ML-r2SCAN meta-GGA gives titanium dissolved at low concentration in hexagonal Zn [P6₃/mmc] a solution energy relative to the elemental solute of -0.22 eV.

ML-r2SCAN meta-GGA gives P solute in Al at 700 K a free energy of grain boundary segregation of -0.57 eV.

ML-HSE06 hybrid DFT gives LiK(PO2)2 [Fdd2] an estimated band-gap energy of 5.03 eV.

ML-r2SCAN meta-GGA gives Eu and Mg on each other's sites in LiEu2Mg [P4/mmm] (charge: 0) a formation energy of a pair of neighbouring anti-site defects of 0.89 eV.

ML-r2SCAN meta-GGA predicts that Er2GeO4S [Cmce] has an ε_s of 14.7.

ML-r²SCAN+U predicts that La2CaMoO6 [P-1] has a hole effective mass of 10.2 m_e.

ML-r2SCAN meta-GGA gives Bi2IF5 [Cmmm] a r2SCAN-calculated ε_inf of 4.44.

ML-r²SCANh gives tetragonal ordered Zn₀.₅Hg₀.₀₆₂₅Cd₀.₄₃₇₅SiAs₂ [I-4] a formation enthalpy of -0.24 eV atom⁻¹.